Surrogate-model predictions

Calculations on a Hf monovacancy complexed with Na at an interstitial site in m-HfO2 with surrogate DFT-HSE06 yield a pair binding energy (positive means attraction) for Fermi level at the host's own trapped hole's level of 1.48 eV.
Calculations on a substitutional Sb impurity at the Zr site complexed with a substitutional Y impurity at the Zr site in monoclinic ZrO2 with ML-DFT-HSE06 yield a pair binding energy (positive means attraction) for (Sb_{Zr}-Y_{Zr}) (q = +1) from Sb_{Zr} (q = +1) + Y_{Zr} (q = 0) of 0.25 eV.
With estimated DFT-HSE06, we obtain for a substitutional Ba impurity at the Zn site complexed with a Zn monovacancy in monoclinic InGaZnO4 (P2/m) (ordered alloy structure) a pair binding energy (positive means attraction) for (Ba_{Zn}-V_{Zn}) (q = -1) from Ba_{Zn} (q = 0) + V_{Zn} (q = -1) of 0.99 eV.
With surrogate DFT-HSE06, we obtain for Re on B's site next to interstitial Cr in h-BN (P63/mmc) a pair binding energy (positive means attraction) for (Re_{B}-Cr_{i}) (q = 0) from Re_{B} (q = 0) + Cr_{i} (q = 0) of 3.2 eV.
With ML-estimated DFT-HSE06, we obtain for a substitutional Mn impurity at the Ti site complexed with H at an interstitial site in tetragonal SrTiO3 a pair binding energy (positive means attraction) for (Mn_{Ti}-H_{i}) (q = +2) from Mn_{Ti} (q = +1) + H_{i} (q = +1) of 0.05 eV.
With estimated DFT-HSE06, we obtain for Si on Ga's site next to interstitial Na in wurtzite GaN (P63mc) a pair binding energy (positive means attraction) for neutral pair from neutral constituents of -0.49 eV.
Calculations on a substitutional P impurity at the O site complexed with a substitutional Se impurity at the O site in α-quartz SiO2 (P3221) with estimated DFT-HSE06 yield a pair binding energy (positive means attraction) for neutral pair from neutral constituents of 0.66 eV.
Calculations on a substitutional C impurity at the As site complexed with a substitutional Li impurity at the Al site in AlAs with ML-estimated DFT-HSE06 yield a pair binding energy (positive means attraction) for (C_{As}-Li_{Al}) (q = -2) from C_{As} (q = -1) + Li_{Al} (q = -1) of -0.21 eV.
Calculations on a substitutional Ti impurity at the Si site complexed with a substitutional W impurity at the Si site in hafnon (HfSiO4) with ML-estimated DFT-HSE06 (remark: shallow levels aren't counted) yield a trap level Et − Ev (−4/−3) of 7.09 eV.
Calculations on Ca on Si's site next to O on N's site in β-Si3N4 (P63/m) with ML-estimated DFT-HSE06 yield a pair binding energy (positive means attraction) for Fermi energy at the conduction band edge of -1.23 eV.
Calculations on a native Si interstitial complexed with a native Si interstitial in Si with surrogate DFT-HSE06 yield a pair binding energy (positive means attraction) for Fermi energy at the conduction band edge of 3.55 eV.
Calculations on a substitutional La impurity at the Ga site complexed with Cl at an interstitial site in CuAu-type In0.5Ga0.5As (ordered alloy structure) with surrogate DFT-HSE06 yield a pair binding energy (positive means attraction) for neutral pair from neutral constituents of 0.32 eV.
With ML-DFT-HSE06, we obtain for a substitutional Be impurity at the Al site complexed with Li at an interstitial site in alpha-Al2O3 (remark: shallow levels aren't counted) a trap level Et − Ev (0/+1) of 0.71 eV.
With ML-predicted DFT-HSE06, we obtain for a substitutional Mo impurity at the Ga site complexed with a native O interstitial in beta-Ga2O3 (C2/m) (remark: shallow levels aren't counted) a trap level Et − Ev (+1/+2) of 1.36 eV.
Calculations on Sr on Si's site next to Ti on Zr's site in ZrSiO4 (I41/amd) with ML-predicted DFT-HSE06 yield a pair binding energy (positive means attraction) for Fermi energy at mid-gap of 0.84 eV.
Calculations on a substitutional F impurity at the O site complexed with a substitutional Ta impurity at the Be site in wurtzite BeO with estimated DFT-HSE06 yield a pair binding energy (positive means attraction) for neutral pair from neutral constituents of 3.12 eV.
Calculations on a substitutional Na impurity at the Mg site complexed with a substitutional Nb impurity at the Mg site in MgO with ML-predicted DFT-HSE06 (remark: shallow levels aren't counted) yield a trap level Et − Ev (+1/+2) of 2.95 eV.
Calculations on a substitutional C impurity at the Zn site complexed with a substitutional Ti impurity at the Zn site in zinc-blende ZnS (F-43m) with ML-predicted DFT-HSE06 (remark: shallow levels aren't counted) yield a trap level Et − Ev (−1/0) of 2.76 eV.
Calculations on a substitutional Ba impurity at the Zr site complexed with a substitutional Re impurity at the Zr site in monoclinic ordered Hf0.5Zr0.5O2 (Pc) (ordered alloy structure) with estimated DFT-HSE06 yield a pair binding energy (positive means attraction) for (Ba_{Zr}-Re_{Zr}) (q = -3) from Ba_{Zr} (q = -2) + Re_{Zr} (q = -1) of -0.05 eV.
Calculations on vacancy-mediated Ti diffusion on the Ga sublattice in GaSb (1+ charge state) with ML-predicted DFT-r2SCAN yield a migration barrier of 1.78 eV.
With ML-predicted DFT-HSE06, we obtain for a substitutional Zn impurity at the Mo site complexed with Fe at an interstitial site in 2H-MoS2 a pair binding energy (positive means attraction) for Fermi energy at mid-gap of 2.13 eV.
With surrogate DFT-r2SCAN, we obtain for Br hopping between interstitial positions in bulk 2H-WSe2 (P63/mmc) (1+ charge state) a migration barrier of 0.96 eV.
Calculations on a substitutional Se impurity at the O site complexed with H at an interstitial site in c-In2O3 with surrogate DFT-HSE06 (remark: shallow levels aren't counted) yield a trap level Et − Ev (+3/+5) of 0.41 eV.
With ML-estimated DFT-HSE06, we obtain for Mn hopping between interstitial positions in AlN (2+ charge state) a migration barrier of 2.07 eV.